{"compound": "Sr8Al3", "space_group": "P-1", "method": "ML-DFT-r2SCAN", "reflectivity at 450 nm [%]": 52.5}
{"compound": "ordered AlSn0.5Ge1.5Te3", "space_group": "Immm", "method": "ML-r2SCAN+rVV10", "DOS(EF) [per eV per atom]": 0.0424}
{"compound": "yttrium molybdate (Y2Mo3O12)", "space_group": "Pbcn", "system": "Y_{i}, growth conditions most conducive to defect formation", "method": "ML-r2SCAN with HSE06 band edges", "remark": "further charges may be stable", "charge-state +2 formation energy (EF at the VB maximum) [eV]": -3.35}
{"compound": "Na8Pb3", "space_group": "R-3m", "method": "ML-DFT-r2SCAN", "Poisson coefficient": 0.243}